Rough figures, taken from calculations and perturbed at random

wurtzite GaN, one O atom in place of a host N atom directly beside a single Ge atom replacing Ga; approximate HSE06; charge-conserving binding energy for Ge_Ga(+1) + O_N(+1) + 2 e⁻ → Ge_Ga–O_N(0): 1.01 eV
silicon, complex of N on the Si site and a H atom at an interstitial site; approximate HSE06; binding energy of the 0 complex: 2.33 eV
4H-SiC, Al on Si's site next to a vacancy of Si; approximate HSE06 (remark: Al_Si–v_Si(0) can rearrange into a lower defect; Al_Si–v_Si can rearrange into a lower defect; v_Si can rearrange into a lower defect); fixed-charge binding energy (q = 0): 0.03 eV
monoclinic HfO2 (space group P21/c), substitutional Ba on the Hf site paired with a vacancy on the O sublattice at nearest-neighbour distance; approximate HSE06; pair binding energy at total charge -2: 1.27 eV